Estimates, from a fitted model

# ML-estimated formation enthalpy [eV/at.]; ML-estimated average volume per atom [Å³ per atom]
Ag8 O8 U1 is -0.88 14.70
Fe1 Th1 is -0.11 21.6
Ga1 Pa1 Pb1 is -0.32 23.8
U2SiH4S10 is -0.87 21.3
Cl6 Cs2 Pu1 Sr1 is -2.49 34.8
Be12 Pu1 is -0.16 9.77
O5 S1 U1 [P2_1/m, No. 11] is -2.41 14.85
UCuSe4 is -0.85 23.5
PoBr2 is -0.45 34.0
Ge1 H4 O10 U2 is -2.24 12.77
Pr3 Pu5 is -0.17 27.6
B7 O3 Te2 U2 is -1.21 14.21
Ge5 K4 Np1 is -0.32 30.3
Br8 Cl3 In1 Pu2 is -1.62 32.4
Pu1 S2 is -1.86 20.7
Ge4 H3 O15 Th2 Tm1 is -2.53 12.37
ThGa4 [I4/mmm] is -0.45 20.1
Se4 Si1 Th1 is -1.28 27.2
Br4 O12 Pu1 is -0.54 15.45
O9 P2 Tb2 Te1 Th1 is -3.20 15.11